* La2YRh4Ge3 (P-4m2): ML-r2SCAN (remark: without LO-TO splitting) highest Γ-point phonon frequency 241 cm^-1